Estimated by a model fitted to DFT

Task: estimate the ML-estimated r2SCAN+rVV10 result for I4_1/a AgTcO4(001)/I4/mmm CaO2(001).
Answer: interfacial work of separation 0.48 J m-2

Task: estimate the ML-estimated r2SCAN+rVV10 result for Pnma ZrGe(001)/I-42d CuInSe2(101) (remark: this method failed a lab check: work of separation).
Answer: interfacial work of separation 1.18 J m-2

Task: estimate the ML-estimated r2SCAN+rVV10 result for I4/mcm CoSn2(100)/F-43m AlSb(110) (remark: this method failed a lab check: work of separation).
Answer: interfacial work of separation 0.89 J m-2

Task: estimate the ML-estimated r2SCAN+rVV10 result for P6_3/mmc Ti3AlC2(0001)/P6_3/mmc Ho(0001).
Answer: interfacial work of separation 3.16 J m-2

Q: What does ML-estimated r2SCAN+rVV10 give for Fm-3m NaBr(100) on Fm-3m RbF(100)?
A: The interfacial work of separation is 0.22 J m-2.

Q: What does ML-estimated r2SCAN+rVV10 give for P4_12_12 SiO2(101)/P-3m1 SrMg2Sb2(0001)?
A: The interfacial work of separation is 2.03 J m-2.

Q: What does ML-estimated r2SCAN+rVV10 give for Pca2_1 HfO2(210)/F-43m BeSe(110)?
A: The interfacial work of separation is 1.24 J m-2.

Q: What does ML-estimated r2SCAN+rVV10 give for Pm-3m MgAg(100)/P-3m1 PtSe2(0001)?
A: The interfacial work of separation is 1.27 J m-2.

Q: What does ML-estimated r2SCAN+rVV10 give for Fm-3m NbN(100)/P4/nmm ThOTe(001) (remark: this method failed a lab check: work of separation)?
A: The interfacial work of separation is 0.76 J m-2.

Task: estimate the ML-estimated r2SCAN+rVV10 result for I4_1/amd YSi2(103)/R3m NiS(10-11).
Answer: interfacial work of separation 1.79 J m-2

Task: estimate the ML-estimated r2SCAN+rVV10 result for C2/c CaGa4O7(20-1) on P63/m PrBr3(10-10).
Answer: interfacial work of separation 0.52 J m-2

Task: estimate the ML-estimated r2SCAN+rVV10 result for Pm-3n Nb3Te(100)/I4/mmm Ca4Bi2O(001) (remark: this method failed a lab check: work of separation).
Answer: interfacial work of separation 1.26 J m-2

Task: estimate the ML-estimated r2SCAN+rVV10 result for P6_3/mmc Tb(0001)/P6_3mc ZnO(0001)A (remark: this method failed a lab check: work of separation).
Answer: interfacial work of separation 4.38 J m-2

Q: What does ML-estimated r2SCAN+rVV10 give for I4/mcm CoSn2(110) on Pm-3m Fe4N(111)?
A: The interfacial work of separation is 3.54 J m-2.

Task: estimate the ML-estimated r2SCAN+rVV10 result for Zn(0001) on V-ended V3Si(001) (A15 structure) (remark: this method has passed no lab check, and failed one on pairs that react).
Answer: interfacial work of separation 2.97 J m-2

Task: estimate the ML-estimated r2SCAN+rVV10 result for Fm-3m Yb(110)/P6_3/mmc MoTe2(0001) (remark: this method failed a lab check: work of separation).
Answer: interfacial work of separation 0.99 J m-2

Task: estimate the ML-estimated r2SCAN+rVV10 result for R-3 NiTiO3(0001)/Fm-3m Na2Te(111).
Answer: interfacial work of separation 1.51 J m-2

Task: estimate the ML-estimated r2SCAN+rVV10 result for Pm-3m YPt3(110) on P4/mbm Hf3Si2(110).
Answer: interfacial work of separation 5.68 J m-2

Q: What does ML-estimated r2SCAN+rVV10 give for P6_3/m Si3N4(11-20)/P4_2/mnm TiO2(100)?
A: The interfacial work of separation is 1.96 J m-2.

Task: estimate the ML-estimated r2SCAN+rVV10 result for I4/mcm Mo5Si3(100)/Cmcm ScSi(001).
Answer: interfacial work of separation 3.13 J m-2

Q: What does ML-estimated r2SCAN+rVV10 give for Pm-3m HfRu(100)/P6_3mc BeO(11-20) (remark: this method failed a lab check: work of separation)?
A: The interfacial work of separation is 2.24 J m-2.

Task: estimate the ML-estimated r2SCAN+rVV10 result for Im-3m Na(110)/Pnma BaI2(101) (remark: this method failed a lab check: work of separation).
Answer: interfacial work of separation 0.31 J m-2

Q: What does ML-estimated r2SCAN+rVV10 give for Fm-3m LaSb(100)/Pm-3m FeCo(110)?
A: The interfacial work of separation is 2.24 J m-2.

Q: What does ML-estimated r2SCAN+rVV10 give for Fd-3m Bi2Ru2O7(111)/P4/mmm FeNi(100)?
A: The interfacial work of separation is 3.08 J m-2.

Task: estimate the ML-estimated r2SCAN+rVV10 result for Fd-3m YPt2(110)/P6/mmm ZrB2(10-11).
Answer: interfacial work of separation 3.58 J m-2

Task: estimate the ML-estimated r2SCAN+rVV10 result for Cmcm CaTi2O4(010)/I-42m V3S(101).
Answer: interfacial work of separation 2.55 J m-2

Task: estimate the ML-estimated r2SCAN+rVV10 result for Pbcn W2C(101)/Pbcn Mo2C(101).
Answer: interfacial work of separation 6.52 J m-2

Q: What does ML-estimated r2SCAN+rVV10 give for Fd-3m LiGa(110)/P4/mmm FePd(101)?
A: The interfacial work of separation is 2.54 J m-2.

Q: What does ML-estimated r2SCAN+rVV10 give for C2/m Sr2Ru3O10(100)/4H SiC(11-20) (remark: this method failed a lab check: work of separation)?
A: The interfacial work of separation is 1.47 J m-2.

Q: What does ML-estimated r2SCAN+rVV10 give for Im-3m Li(110)/Pbcn W2C(010)?
A: The interfacial work of separation is 2.95 J m-2.

Q: What does ML-estimated r2SCAN+rVV10 give for R-3 ZnPtF6(01-12)/P3_121 AlPO4(0001)?
A: The interfacial work of separation is 0.95 J m-2.

Task: estimate the ML-estimated r2SCAN+rVV10 result for P-3m1 CaZn2As2(10-11) on P63mc AlN(10-10).
Answer: interfacial work of separation 1.21 J m-2